Machine-learning estimates, not calculations

ML-predicted r²SCAN+rVV10 run on film of Im-3m V (110) on P6₃/mmc Ti (10-10) finished: work of separation = 4.72 J/m²
ML-predicted r²SCAN+rVV10 run on film of Pm-3m Sr₃SnO (100) on P4₁2₁2 SiO₂ (001) (remark: this method failed a lab check: work of separation) finished: work of separation = 2.9 J/m²
ML-predicted r²SCAN+rVV10 run on film of I4/mcm Mo₂B (001) on Fd-3m YIr₂ (100) finished: work of separation = 4.81 J/m²
ML-predicted r²SCAN+rVV10 run on Pm-3m NbRh3(111) on P3121 AlAsO4(0001) (remark: this method failed a lab check: work of separation) finished: work of separation = 1.95 J/m²
ML-predicted r²SCAN+rVV10 run on film of Pnma PtSi (100) on I4₁/amd TbPO₄ (100) (remark: this method failed a lab check: work of separation) finished: work of separation = 1.3 J/m²
ML-predicted r²SCAN+rVV10 run on Ce(001) on LaScO3(001) (orthorhombic perovskite structure) (remark: this method failed a lab check: a work of adhesion's change between two substrates) finished: work of separation = 1.71 J/m²
ML-predicted r²SCAN+rVV10 run on film of P-31c Ti₆O (10-10) on R-3c Ga₂O₃ (10-11) (remark: this method failed a lab check: work of separation) finished: work of separation = 4.29 J/m²
ML-predicted r²SCAN+rVV10 run on film of Fm-3m Co₂FeGa (100) on P4/mmm FePt (100) finished: work of separation = 5.87 J/m²
ML-predicted r²SCAN+rVV10 run on film of P6/mmm La₁₀Si₈O₃ (10-10) on Fm-3m ZrN (100) finished: work of separation = 1.49 J/m²
ML-predicted r²SCAN+rVV10 run on P63/m Nb3Te4(10-10) on Fd-3m ZrMo2(100) finished: work of separation = 2.41 J/m²
ML-predicted r²SCAN+rVV10 run on film of R-3m MoB₂ (01-12) on P6₃/mmc AlTi₄N₃ (0001) finished: work of separation = 4.35 J/m²
ML-predicted r²SCAN+rVV10 run on film of Pm-3n Nb₃Te (111) on Pnma Co₂Si (001) finished: work of separation = 4.42 J/m²
ML-predicted r²SCAN+rVV10 run on Hf (0001)/MgB-terminated aluminium diboride-type MgB₂ (10−14) interface (remark: this method has passed no lab check, and failed one on pairs that react) finished: work of separation = 3.66 J/m²
ML-predicted r²SCAN+rVV10 run on film of Fd-3m TiW (110) [bcc (110)] on Fm-3m BaF₂ (110) (remark: this method failed a lab check: work of separation) finished: work of separation = 1.01 J/m²
ML-predicted r²SCAN+rVV10 run on Cmce Bi2TeO6(110) on I-42d AgInS2(110) finished: work of separation = 1 J/m²
ML-predicted r²SCAN+rVV10 run on Pd (111)/monazite-type LaPO₄ (010) interface (remark: this method failed a lab check: a work of adhesion's change between two substrates) finished: work of separation = 0.73 J/m²
ML-predicted r²SCAN+rVV10 run on film of Pm-3n Nb₃Ge (100) on I4/mmm TiGa₃ (112) finished: work of separation = 3.43 J/m²
ML-predicted r²SCAN+rVV10 run on film of P2₁/c NdS₂ (100) on Cmcm Sr₃Sn₂O₇ (100) finished: work of separation = 1.12 J/m²
ML-predicted r²SCAN+rVV10 run on Ima2 Ba2In2O5(100) on I-42d AgAlSe2(101) finished: work of separation = 2.61 J/m²
ML-predicted r²SCAN+rVV10 run on P-3m1 Ta2C(10-10) on I41md TaP(001) finished: work of separation = 5.74 J/m²
ML-predicted r²SCAN+rVV10 run on P42/mnm IrO2(110) on Fm-3m ThGe(100) finished: work of separation = 3.5 J/m²
ML-predicted r²SCAN+rVV10 run on Au (001)/Y-terminated aluminium diboride-type YB₂ (0001) interface (remark: this method has passed no lab check, and failed one on pairs that react) finished: work of separation = 3.49 J/m²
ML-predicted r²SCAN+rVV10 run on film of Pnma NiSi (011) on Pnma SrCaSn (100) (remark: this method failed a lab check: work of separation) finished: work of separation = 1.76 J/m²
ML-predicted r²SCAN+rVV10 run on film of Pnma MoGe₂ (101) on Pm-3n V₃Sb (100) finished: work of separation = 3.63 J/m²